formula & method & remark & electron Schottky barrier [eV] \\
\hline
fcc Au(100)/triclinic Ca$_{2}$V$_{2}$O$_{7}$(001) Schottky contact & ML-r2SCAN+rVV10 with HSE06 band edges & this method failed a lab check & 1.0 \\
tetragonal MoSi$_{2}$(001)/cubic BaSnO$_{3}$(110) Schottky contact & ML-r2SCAN+rVV10 with HSE06 band edges & this method failed a lab check & -0.5 \\
hexagonal NbSi$_{2}$(10$\bar{1}$0)/cubic InAs(100) Schottky contact & ML-r2SCAN+rVV10 with HSE06 band edges & this method failed a lab check & -0.2 \\
delafossite PtCoO$_{2}$(0001)/scheelite CaWO$_{4}$(101) Schottky contact & ML-r2SCAN+rVV10 with HSE06 band edges & this method failed a lab check & 1.3 \\
hexagonal La(0001)/cubic LaP(100) Schottky contact & ML-r2SCAN+rVV10 with HSE06 band edges & this method failed a lab check & -0.5 \\
orthorhombic Ru$_{5}$Si$_{3}$(010)/fluorite-type HgF$_{2}$(110) Schottky contact & ML-r2SCAN+rVV10 with HSE06 band edges & this method failed a lab check & -0.2 \\
fluorite-type NiSi$_{2}$(110)/hexagonal BeO(0001)A Schottky contact & ML-r2SCAN+rVV10 with HSE06 band edges & this method failed a lab check & 4.6 \\
rock-salt HoAs(100)/rhombohedral RbLuS$_{2}$(10$\bar{1}$4) Schottky contact & ML-r2SCAN+rVV10 with HSE06 band edges & this method failed a lab check; 4f levels left out & 1.2 \\
δ-NbN(100)/orthorhombic SrCaSi(100) Schottky contact & ML-r2SCAN+rVV10 with HSE06 band edges & this method failed a lab check & 0.6 \\
tetragonal CoSn$_{2}$(101)/rock-salt MgO(100) Schottky contact & ML-r2SCAN+rVV10 with HSE06 band edges & this method failed a lab check & 3.8 \\
hexagonal Zr(10$\bar{1}$1)/monoclinic ZrO$_{2}$(110) Schottky contact & ML-r2SCAN+rVV10 with HSE06 band edges & this method failed a lab check & 0.8 \\
L12 VRh$_{3}$(110)/tetragonal MgAs$_{4}$(100) Schottky contact & ML-r2SCAN+rVV10 with HSE06 band edges & this method failed a lab check & 0.9 \\
tetragonal CoPt(100)/cubic Li$_{2}$AgSb(110) Schottky contact & ML-r2SCAN+rVV10 with HSE06 band edges & this method failed a lab check & 0.9 \\
Pmmn TaNi3(010) on Pnna BiTaO4(010) & ML-r2SCAN+rVV10 with HSE06 band edges & this method failed a lab check & 1.2 \\
hexagonal Pm(0001)/sillenite Bi$_{12}$SiO$_{20}$(110) Schottky contact & ML-r2SCAN+rVV10 with HSE06 band edges & this method failed a lab check; 4f levels left out & 0.8 \\
hexagonal BaAg$_{5}$(0001)/trigonal Se(10$\bar{1}$0) Schottky contact & ML-r2SCAN+rVV10 with HSE06 band edges & this method failed a lab check & 0.8 \\
Fm-3m ErAs(100) on Ia-3 Dy2O3(110) & ML-r2SCAN+rVV10 with HSE06 band edges & this method failed a lab check; 4f levels left out & 1.8 \\
fcc Al(100)/α-GaGeTe(0001) Schottky contact & ML-r2SCAN+rVV10 with HSE06 band edges & this method failed a lab check & 0.4 \\
P63/mmc PtSn(10-10) on Pnma LaGaO3(001) & ML-r2SCAN+rVV10 with HSE06 band edges & this method failed a lab check & 1.9 \\
R-3m Y2C(10-14) on P63/mmc SrIn2P2(0001) & ML-r2SCAN+rVV10 with HSE06 band edges & this method failed a lab check & 0.7 \\
cubic ScAl$_{3}$(111)/hexagonal BeO(10$\bar{1}$0) Schottky contact & ML-r2SCAN+rVV10 with HSE06 band edges & this method failed a lab check & 4.7 \\
hexagonal Sc$_{5}$Si$_{3}$(10$\bar{1}$0)/monoclinic PbTi$_{3}$O$_{7}$(100) Schottky contact & ML-r2SCAN+rVV10 with HSE06 band edges & this method failed a lab check & 0.4 \\
hexagonal Zr(10$\bar{1}$0)/cubic Mg$_{3}$NF$_{3}$(100) Schottky contact & ML-r2SCAN+rVV10 with HSE06 band edges & this method failed a lab check & 1.8 \\
cubic FeCo(110)/cubic SrO(100) Schottky contact, coincidence cell 2 & ML-r2SCAN+rVV10 with HSE06 band edges & this method failed a lab check & 2.0 \\